Estimates, from a fitted model

# ML-estimated highest optical phonon frequency [cm⁻¹]; ML-estimated bulk modulus [GPa]; ML-estimated formation enthalpy [eV/atom]; ML-estimated Debye temperature [K]
NaLa(MoO4)2: 906 74 -2.53 335
TlH3C4SeN2O2: 2987 14 -0.27 201
Sr5Al2ZnAs6: 337 48 -1.08 273
Y3ReN7 (Cmcm): 1026 160 -1.15 472
Li3LaP2: 398 54 -1.14 450
PrAgO2: 571 100 -2.35 250
Ba2MgSeO6: 730 130 -2.45 467
NaSCP: 1535 18 -0.24 221